# Learned estimates of DFT results for known or invented materials

rhombohedral Y$_2$MoGa$_3$ (space group R$\bar{3}$m, #166) was studied in ML-r2SCAN, where its fractional change in magnetic moment per fractional change in volume equals 3.43.